To the reader: each result here is what a machine-learned model estimates the named functional would give, not a calculation or measurement. Some random noise has been added.

The table lists the ML-predicted DFT-HSE06 total complex binding energy (summed formation energies of the neutral constituents minus that of the neutral cluster) for a vacancy decorated with one C and three Mg on adjacent substitutional sites in diamond cubic Si (Fd-3m) as 4.7 eV.
Our ML-predicted DFT-HSE06 estimate of the complex binding energy for neutral pair from neutral constituents (energy cost of separating the pair) for Au on Ge's site next to interstitial Hf in zinc-blende SiGe (F-43m, an ordered alloy) is 2.0 eV.
Density functional theory with ML-predicted DFT-HSE06 puts the interstitial trapping energy (energy before capture minus energy after, neutral charge states throughout) for a single Au interstitial bound to a dopant-vacancy complex of composition MgV in diamond-cubic Ge (Fd-3m) at 3.9 eV.
Applied to a defect pair of interstitial Fe and interstitial Ti (Fe_i–Ti_i) in diamond-cubic Ge (Fd-3m, #227), ML-predicted DFT-HSE06 gives the binding energy E_b (positive = bound) for neutral pair from neutral constituents as about 2.1 eV.
Going by ML-predicted DFT-HSE06, the binding energy (positive if they attract) (between neutral defects) for F on Si's site next to La on Ge's site in zinc-blende SiGe (F-43m, an ordered alloy) should be about 4.0 eV.
Within ML-predicted DFT-HSE06, the E_b (neutral defects, > 0 is attractive) for the H–W complex (H(Si)–Wᵢ) in Si comes to 2.50 eV.
For a Nb–Zr defect pair (Nb_i–Zr_Si) in diamond cubic silicon (Fd-3m, cubic), ML-predicted DFT-HSE06 gives the association energy (isolated defects minus complex) for neutral pair from neutral constituents as about 1.3 eV.
Question: For C on Si's site next to Cd on Ge's site in zinc-blende SiGe (F-43m, an ordered alloy), what is the binding energy of the complex (isolated defects minus complex) for neutral defects in ML-predicted DFT-HSE06? Answer: 0.8 eV.
The binding energy (positive if they attract) (between neutral defects) that ML-predicted DFT-HSE06 assigns to a pair made of a Co substitutional and a Sn substitutional in Ge is -0.1 eV.
According to ML-predicted DFT-HSE06, the trapping energy (energy released when the neutral cluster binds one more neutral interstitial) for a cluster of one As substituted next to a vacancy in diamond cubic Si (Fd-3m) after capturing the Zr interstitial equals 2.8 eV.
